A (401̄)-oriented surface of Mg₂In₃Bi₂ in C2/m was studied in ML-r2SCAN, where its adsorption energy of OOH by r2SCAN equals 2.52 eV.

Within ML-r2SCAN, TaPt₂Zn in Fm3̄m is found to have a plasma frequency of 5.78 eV.

GaAlSnS₄ in I4̄ was studied in ML-HSE06+D3, where its estimated band gap equals 2.65 eV.

Ca31ZnTe24S8 in Cmm2 was studied in ML-HSEsol, where its energy of formation equals -1.87 eV per atom.